Estimates for ideal, clean interfaces

compound; functional; remark; result
film of SrSn(111) on Hf3Ge2(111); estimated r2SCAN+rVV10; -; work of interfacial separation 1.71 J/m²
film of iridium(111) on CuAl(001); estimated r2SCAN+rVV10; -; work of interfacial separation 4.43 J/m²
R-3c Zr3O(0001) on R-3 MgTiO3(01-12); estimated r2SCAN+rVV10; this method failed a lab check: work of separation; work of interfacial separation 2.57 J/m²
film of Hf3Si2(111) on β-Co(100); estimated r2SCAN+rVV10; -; work of interfacial separation 4.08 J/m²
film of vanadium(110) on indium germanate (010); estimated r2SCAN+rVV10; this method failed a lab check: work of separation; work of interfacial separation 3.06 J/m²
Fm-3m CaO(100) on P-3m1 SrMg2Bi2(0001); estimated r2SCAN+rVV10; -; work of interfacial separation 0.84 J/m²
film of niobium-tin(111) on thorium(IV) nitride (0001); estimated r2SCAN+rVV10; this method failed a lab check: work of separation; work of interfacial separation 2.35 J/m²
film of TaRu(110) on BaAl2Te4(100); estimated r2SCAN+rVV10; this method failed a lab check: work of separation; work of interfacial separation 1.85 J/m²
interface between titanium(0001) and niobium monoboride (111); estimated r2SCAN+rVV10; this method has passed no lab check, and failed one on pairs that react; work of separation (WoS) 4.93 J/m²
I-42d CuGaTe2(110) on I-42d AgInSe2(110); estimated r2SCAN+rVV10; -; work of interfacial separation 0.93 J/m²
film of cubic tantalum nitride (100) on rhodium silicide (110); estimated r2SCAN+rVV10; -; work of interfacial separation 2.55 J/m²
film of Ru5Si3(010) on SrCu2O2(100); estimated r2SCAN+rVV10; this method failed a lab check: work of separation; work of interfacial separation 1.89 J/m²
film of Hf2Ge(101) on rubidium calcium fluoride (110); estimated r2SCAN+rVV10; this method failed a lab check: work of separation; work of interfacial separation 0.99 J/m²
film of chromium tetraboride (101) on lutetium monosulfide (100); estimated r2SCAN+rVV10; -; work of interfacial separation 2.63 J/m²
P-62m Pd2Si(11-21) on I4/mcm Mo5Si3(101); estimated r2SCAN+rVV10; -; work of interfacial separation 3.82 J/m²
film of tantalum diboride (10-12) on sodium chloride (100); estimated r2SCAN+rVV10; this method failed a lab check: work of separation; work of interfacial separation 0.69 J/m²